Task: estimate the ML-DFT-r2SCAN result for AgInScNaTe4 in P-4m2, tetragonal.
Answer: κL (avg., isotopically pure, 300 K, r2SCAN-BTE) 0.87 W/(m K)